None of the values below was calculated or measured; each is a machine-learned estimate of what the named method would yield. Some random noise has been added.

Method: estimated HSE06; property: pairing energy for neutral defects (isolated defects minus complex); structure: substitutional niobium on the germanium site complexed with an oxygen interstitial defect in zinc-blende SiGe (an ordered alloy); value: 1.9 eV.
We report the estimated HSE06 E<sub>bind</sub> (positive if bound) for neutral defects for a Be-vacancy complex in diamond cubic Si as 1.7 eV.
As for an extra nickel atom between lattice sites bound to the vacancy-dopant cluster Zn3V in Si-I, the interstitial trapping energy (energy before capture minus energy after, neutral charge states throughout) with estimated HSE06 comes out at 1.9 eV.
The predicted binding energy of the complex (neutral pair from neutral constituents, isolated defects minus complex) for a complex of a Mn substitutional and Nb in an interstitial position in diamond cubic Si (Fd-3m, #227), using estimated HSE06, is about 2.6 eV.
In estimated HSE06, the total binding energy (neutral cluster relative to all its separate neutral parts, positive if bound) associated with a cluster of three Ga and one Mg substituted next to a vacancy in diamond cubic Si (Fd-3m) is 5.7 eV.
In this work, the capture energy (drop in energy on adding one neutral interstitial to the neutral cluster) for a single hydrogen interstitial bound to a monovacancy with two S substituted in its first shell in α-germanium at the estimated HSE06 level is 1.91 eV.
Going by estimated HSE06, the total binding energy (energy released on assembling the neutral cluster from isolated neutral defects) for a vacancy decorated with two Ga and one S on adjacent substitutional sites in silicon (Si) should be 5.7 eV.
Estimated HSE06 binding energy (positive if they attract) (between neutral defects) for Ta on Si's site next to interstitial W in diamond cubic Si (Fd-3m): 1.8 eV.
Property: E_bind for neutral defects (energy released on pairing); system: a complex of a substitutional molybdenum dopant and titanium at an interstitial site in diamond cubic Si; estimated HSE06 value: 2.15 eV.
Based on estimated HSE06, the binding energy (positive if they attract) (between neutral defects) for a substitutional bismuth dopant adjacent to the cobalt interstitial (Bi_Si–Co_i) in silicon-I is estimated at 0.2 eV.
In this work, the pair binding energy for neutral defects (positive means attraction) for Be on Si's site next to Pd on Si's site in diamond cubic Si (Fd-3m) at the estimated HSE06 level is 0.6 eV.
The estimated HSE06 data give the binding energy of the added interstitial for a dopant-vacancy complex of composition N4V in Si after capturing interstitial sulfur (remark: all defects neutral) as 1.53 eV.
In estimated HSE06, the binding energy of the complex for neutral defects (> 0 is attractive) associated with an Au–Li defect pair (Au_Si–Li_i) in zinc blende Si0.5Ge0.5 (ordered alloy structure) is 1.53 eV.
When a single S2V defect in germanium (Ge) after capturing an interstitial silver atom (remark: all defects neutral) is treated with estimated HSE06, the binding energy of the added interstitial is 3.11 eV.
This section concerns the (Mg_{Si}–Br_{Ge}) defect complex in zinc-blende SiGe (F-43m, an ordered alloy), whose pair binding energy (neutral pair from neutral constituents, isolated defects minus complex) in estimated HSE06 is 2.77 eV.
Our estimated HSE06 estimate of the binding energy (positive if they attract) (between neutral defects) for a selenium–vacancy defect pair (SeGe–VSi) in zinc-blende Si0.5Ge0.5 (modeled as an ordered alloy) is 2.66 eV.
Turning to substitutional iron neighboring substitutional fluorine ($\mathrm{Fe_{Si}}$–$\mathrm{F_{Si}}$) in diamond cubic silicon (Fd$\bar{3}$m), the estimated HSE06 E$_{bind}$ (neutral defects, positive means attraction) amounts to 1.9 eV.
Our estimated HSE06 estimate of the binding energy E_b for neutral defects (positive if bound) for interstitial C next to interstitial Pd in diamond cubic Si (Fd-3m) is about 1.0 eV.
